A fitted model's guesses for possibly hypothetical materials

We ran an ML model of a dielectric-dependent hybrid+SOC on a β-Ga<sub>2</sub>O<sub>3</sub>/β-AlIn<sub>x</sub>Ga<sub>1−x</sub>O<sub>3</sub> (x = 0.25) heterostructure on β-Al<sub>0.75</sub>Ga<sub>1.25</sub>O<sub>3</sub>(−201) (remark: this method failed a lab check) and found that its electron barrier from the first layer into the second is 0.61 eV. We ran an ML model of a dielectric-dependent hybrid+SOC on a β-Al<sub>x</sub>In<sub>1−x</sub>GaO<sub>3</sub> (x = 0.75)/β-Al<sub>x</sub>In<sub>1−x</sub>GaO<sub>3</sub> (x = 0.5) heterostructure on β-Ga<sub>2</sub>O<sub>3</sub>(010) (remark: this method failed a lab check) and found that its electron barrier from the first layer into the second is -0.63 eV. When a NaTa<sub>x</sub>Nb<sub>1−x</sub>O<sub>3</sub> (x = 0.25)/Y<sub>0.5</sub>Bi<sub>0.5</sub>Al<sub>0.25</sub>Sc<sub>0.75</sub>O<sub>3</sub> heterostructure on GdScO<sub>3</sub>(001) is calculated with an ML model of a dielectric-dependent hybrid+SOC (remark: this method failed a lab check), the electron barrier from the first layer into the second is 1.57 eV. We ran an ML model of a dielectric-dependent hybrid+SOC on β-Al1.25Ga0.75O3/β-Al0.5In0.25Ga1.25O3 on β-Al0.25Ga1.75O3(−201) (remark: this method failed a lab check) and found that its electron barrier from the first layer into the second is -0.79 eV. When a NaSbO<sub>3</sub>/PbZr<sub>x</sub>Ge<sub>1−x</sub>O<sub>3</sub> (x = 0.25) heterostructure on LaAl<sub>0.5</sub>Ga<sub>0.5</sub>O<sub>3</sub>(001) is calculated with an ML model of a dielectric-dependent hybrid+SOC (remark: this method failed a lab check), the electron barrier from the first layer into the second is 1.25 eV. When PbTiO3/Ca0.5Pb0.5ZrO3 on NdScO3(001) is calculated with an ML model of a dielectric-dependent hybrid+SOC (remark: this method failed a lab check), the electron barrier from the first layer into the second is 2.00 eV. When SrHfO3/KNbO3 on PbHfO3(001) is calculated with an ML model of a dielectric-dependent hybrid+SOC (remark: this method failed a lab check), the electron barrier from the first layer into the second is -3.02 eV. When a β-(Al<sub>x</sub>Ga<sub>1−x</sub>)<sub>2</sub>O<sub>3</sub> (x = 0.25)/β-Al<sub>1.25</sub>In<sub>0.5</sub>Ga<sub>0.25</sub>O<sub>3</sub> heterostructure on β-AlIn<sub>0.25</sub>Ga<sub>0.75</sub>O<sub>3</sub>(001) is calculated with an ML model of a dielectric-dependent hybrid+SOC (remark: this method failed a lab check), the electron barrier from the first layer into the second is 0.04 eV. We ran an ML model of a dielectric-dependent hybrid+SOC on a K<sub>0.5</sub>Na<sub>0.5</sub>Nb<sub>0.5</sub>Sb<sub>0.5</sub>O<sub>3</sub>/KTaO<sub>3</sub> heterostructure on La<sub>0.5</sub>Y<sub>0.5</sub>ScO<sub>3</sub>(001) (remark: this method failed a lab check) and found that its electron barrier from the first layer into the second is -0.47 eV. We ran an ML model of a dielectric-dependent hybrid+SOC on a β-Al<sub>x</sub>In<sub>1−x</sub>GaO<sub>3</sub> (x = 0.75)/β-(Al<sub>x</sub>Ga<sub>1−x</sub>)<sub>2</sub>O<sub>3</sub> (x = 0.25) heterostructure on β-AlIn<sub>0.25</sub>Ga<sub>0.75</sub>O<sub>3</sub>(−201) (remark: this method failed a lab check) and found that its electron barrier from the first layer into the second is -0.18 eV. When a β-AlIn<sub>x</sub>Ga<sub>1−x</sub>O<sub>3</sub> (x = 0.25)/β-(In<sub>x</sub>Ga<sub>1−x</sub>)<sub>2</sub>O<sub>3</sub> (x = 0.125) heterostructure on β-Al<sub>0.75</sub>In<sub>0.5</sub>Ga<sub>0.75</sub>O<sub>3</sub>(−201) is calculated with an ML model of a dielectric-dependent hybrid+SOC (remark: this method failed a lab check), the electron barrier from the first layer into the second is -0.61 eV. When a β-Al<sub>1.25</sub>In<sub>0.5</sub>Ga<sub>0.25</sub>O<sub>3</sub>/β-(In<sub>x</sub>Ga<sub>1−x</sub>)<sub>2</sub>O<sub>3</sub> (x = 0.25) heterostructure on β-Al<sub>0.75</sub>Ga<sub>1.25</sub>O<sub>3</sub>(001) is calculated with an ML model of a dielectric-dependent hybrid+SOC (remark: this method failed a lab check), the electron barrier from the first layer into the second is -0.78 eV.